Near room temperature, the ML-estimated transverse sound velocity of Ge<sub>4</sub>Ni is 2.62 km s⁻¹.